Machine-learning estimates, not calculations

Im-3m Li(111) on Fm-3m SrF2(111)
functional: ML-estimated r2SCAN+rVV10
remark: this method failed a lab check: work of separation
ideal work of separation (W$_{sep}$): 0.7 J m⁻²

Pnma TiSi(001) on C2/c SrGeO3(10-1)
functional: ML-estimated r2SCAN+rVV10
remark: this method failed a lab check: work of separation
ideal work of separation (W$_{sep}$): 1.3 J m⁻²

cubic NiMnSb(110) grown on orthorhombic PtGe$_{2}$(110)
functional: ML-estimated r2SCAN+rVV10
ideal work of separation (W$_{sep}$): 2 J m⁻²

tetragonal MgF$_{2}$(100) grown on hexagonal LiO(11-20)
functional: ML-estimated r2SCAN+rVV10
ideal work of separation (W$_{sep}$): 1.2 J m⁻²

hexagonal Ho(10-11) grown on hexagonal YGa$_{2}$(10-11)
functional: ML-estimated r2SCAN+rVV10
ideal work of separation (W$_{sep}$): 2.4 J m⁻²

A15 Nb$_{3}$Te(110) grown on tetragonal CoPt(100)
functional: ML-estimated r2SCAN+rVV10
ideal work of separation (W$_{sep}$): 4.8 J m⁻²

D022 NbGa$_{3}$(112) grown on cubic Fe(110)
functional: ML-estimated r2SCAN+rVV10
ideal work of separation (W$_{sep}$): 3.8 J m⁻²

tetragonal YSi$_{2}$(001) grown on rhombohedral Ni$_{3}$C(11-23)
functional: ML-estimated r2SCAN+rVV10
ideal work of separation (W$_{sep}$): 3.7 J m⁻²

hexagonal Ru(0001) grown on hexagonal YGa$_{2}$(11-20)
functional: ML-estimated r2SCAN+rVV10
ideal work of separation (W$_{sep}$): 3.6 J m⁻²

Fm-3m InTe(100) on R-3m AgScO2(01-12)
functional: ML-estimated r2SCAN+rVV10
remark: this method failed a lab check: work of separation
ideal work of separation (W$_{sep}$): 0.6 J m⁻²

lithium cobalt oxide (0001) [R-3m]/lead titanate (100) [Pm-3m]
functional: ML-estimated r2SCAN+rVV10
ideal work of separation (W$_{sep}$): 1.6 J m⁻²

B2 HoMg(100) grown on tetragonal NbAs(001)
functional: ML-estimated r2SCAN+rVV10
ideal work of separation (W$_{sep}$): 3.4 J m⁻²

Fd-3m LaRh2(100) on Im-3m Nb(110)
functional: ML-estimated r2SCAN+rVV10
ideal work of separation (W$_{sep}$): 3.9 J m⁻²

C40 NbGe$_{2}$(10-10) grown on hexagonal Ru(10-11)
functional: ML-estimated r2SCAN+rVV10
ideal work of separation (W$_{sep}$): 4.5 J m⁻²

P6/mmm YGa2(10-11) on I-4 Zr3Te(101)
functional: ML-estimated r2SCAN+rVV10
ideal work of separation (W$_{sep}$): 2.3 J m⁻²

cubic HfB$_{12}$(111) grown on rhombohedral ZnTiO$_{3}$(0001)
functional: ML-estimated r2SCAN+rVV10
remark: this method failed a lab check: work of separation
ideal work of separation (W$_{sep}$): 1.4 J m⁻²